Estimated by a model fitted to DFT

compound, method, remark, work per unit area to separate the interface into two free surfaces [J/m^2]
Pd (111)/SnO2 (101) interface, ML-r²SCAN+rVV10, this method failed a lab check: work of separation, 2.1
CoSi2 (111)/RbLuO2 (10-14) interface, ML-r²SCAN+rVV10, this method failed a lab check: work of separation, 1.1